Provenance: each value below was estimated by a machine-learned model emulating the named method, and none was calculated or measured. Some random noise has been added.

Note on TiAl (101) on LiCl (110) with a sheet density of 1.3e15 C atoms per cm² where the two meet (remark: not checked against measurements): interfacial work of separation with ML-estimated r²SCAN is about 0.50 J m-2.
For a system consisting of a complex of a vacant Te site and Ga replacing Zn (VTe–GaZn) in zinc-blende ZnTe, the ML-estimated HSE complex binding energy for neutral pair from neutral constituents (isolated defects minus complex) is 0.8 eV.
For Sn on Hf's site next to interstitial Au in HfSiO4 (I41/amd), ML-estimated HSE gives the binding energy (positive if they attract) (between neutral defects) as 1.1 eV.
If ML-estimated HSE is used for a complex of a Ge substitutional on Si and a Mo substitutional on Si in sinoite (Si₂N₂O), the resulting E_bind for neutral pair from neutral constituents (energy cost of separating the pair) is 0.78 eV.
The minimum segregation energy (interface minus semiconductor interior, at the most favourable site) for interstitial Ti at the interface that SiGe (110) forms with Ru2Si (remark: an idealized interface), according to ML-estimated r²SCAN, is -2.5 eV.
The value we adopt for the ML-estimated HSE Eb for neutral defects (energy released on pairing) of Br on O's site next to interstitial Mn in alpha-quartz GeO2 (P3121) is -0.4 eV.
Note on the Mn(Si)-Niᵢ complex in zinc-blende Si₀.₅Ge₀.₅ (ordered alloy): E_bind for neutral defects (energy cost of separating the pair) with ML-estimated HSE is 1.7 eV.
ML-estimated r²SCAN work of separation for an interface holding O impurities at 1.3e15 cm⁻² between Au (001) and CaWO4 (001) (remark: not checked against measurements): about 0.0 J m-2.
Evaluating the binding energy (positive if they attract) (between neutral defects) for a Te substitutional on S neighboring a Zn substitutional on Mo (Te_S–Zn_Mo) in molybdenite (MoS2) (P63/mmc) with ML-estimated HSE gives about 0.0 eV.
The table lists the ML-estimated r²SCAN+rVV10 work of adhesion (energy per area to part the interface into relaxed surfaces, leaving the impurity where the energy is lower) for an overlayer of Sn (100) on tetragonal zirconia-structured ZrO2 (001) with 8.4e14 atoms/cm² of Cl at the buried interface (remark: this method failed a lab check: a work of adhesion's change between two substrates) as 0.42 J m-2.
ML-estimated HSE puts the interstitial-to-cluster binding energy for Si-I containing Co at an interstitial site attached to the As4V complex (remark: all defects neutral) at 2.1 eV.
Using ML-estimated HSE, we find that the E_b (positive means attraction) for neutral pair from neutral constituents for the Na interstitial adjacent to a P-on-In substitution in CuAu-type In₀.₅Ga₀.₅As (compositionally ordered alloy) is 0.5 eV.
For one Co atom in an interstitial position located at the Ge (001)/CoSi2 (fluorite type) boundary (remark: an idealized interface), we find the ML-estimated r²SCAN segregation energy per atom (most stable interface position minus a position inside the semiconductor) to be -2.9 eV.
For the complex formed when one W atom in an interstitial position joins the Sn4V cluster in α-Ge, the interstitial binding energy (relative to the existing neutral cluster and a distant neutral interstitial, positive if bound) at the ML-estimated HSE level of theory is about 2.03 eV.
Evaluating the binding energy of the complex for neutral pair from neutral constituents (isolated defects minus complex) for the W_Zn-Bi_S associate in cubic zinc(II) sulfide with ML-estimated HSE gives about 3.2 eV.
ML-estimated r²SCAN predicts the dopant segregation energy (best interface site relative to the semiconductor interior, negative if the interface is preferred) for a single Ru interstitial at the plane of contact between BaSi6 (relaxed from COD 8103027) and Si (001) (remark: an idealized interface) to be about -1.3 eV.
Here the association energy for neutral pair from neutral constituents (positive if bound) for the (V_{W} + Fe_{W}) complex in 2H-tungsten(IV) sulfide is given by ML-estimated HSE as 0.15 eV.
This section concerns the Ca5Si3/Ge (111) heterointerface hosting one Mo atom in an interstitial position (remark: an idealized interface), whose solute segregation energy (energy with the dopant at its preferred interface site less that with it in the semiconductor) in ML-estimated r²SCAN is about -0.70 eV.
